# Output of a DFT surrogate for materials that may not exist (not calculations)

When a N substitutional on Se in cubic Cl2 Hg3 Se2 [I213] is calculated with ML-HSE06 (remark: further charges may be stable), the transition level above valence band (0/-1) is 1.6 eV.
When the tetragonal As4 Ba2 Si1 (110) surface [I-42d] (from the bulk band edges) is calculated with ML-HSE06, the ionization potential is 4.0 eV.
When R-3c Ni3C(01-12) on R-3m BaGeF6(10-10) is calculated with ML-r2SCAN+rVV10 with HSE06 band edges (remark: this method failed a lab check), the electron barrier is 1.9 eV.
When a neutral vacancy on the O sublattice in monoclinic O6 Si1 Te2 [P21/c] (O-rich) is calculated with ML-r²SCAN, the formation energy is 3.4 eV.